compound & symmetry & functional & plasma frequency [eV] \\
\hline
trigonal Sc9Pt3C2 & P-3m1, no. 164 & ML-DFT (r2SCAN) & 2.00 \\